AgYVO5 [P-1] by ML-r2SCAN shifted to the HSE06 gap -> predicted offset of the absorption onset above the band gap 0.055 eV
β-copper pyroarsenate by ML-r2SCAN shifted to the HSE06 gap -> predicted offset of the absorption onset above the band gap 0.108 eV
Fe2(BO3)F [Pnma, orthorhombic] by ML-r2SCAN shifted to the HSE06 gap -> predicted offset of the absorption onset above the band gap 0.841 eV
Rb2LaBiTe4 [P2/m] by ML-r2SCAN+rVV10 shifted to the HSE06 gap -> predicted offset of the absorption onset above the band gap 0.246 eV
C16H14N4SiS [P-1, triclinic] by ML-r2SCAN+rVV10 shifted to the HSE06 gap -> predicted offset of the absorption onset above the band gap 0.051 eV
Lu4N2SeS2 [C2/m, monoclinic] by ML-r2SCAN shifted to the HSE06 gap -> predicted offset of the absorption onset above the band gap 0.754 eV
RbAgHfTe2S [P21/m, monoclinic] by ML-r2SCAN+rVV10 shifted to the HSE06 gap -> predicted offset of the absorption onset above the band gap 0.574 eV
K5Cu4TcO8 [P21, monoclinic] by ML-r2SCAN+U shifted to the HSE06 gap -> predicted offset of the absorption onset above the band gap 0.030 eV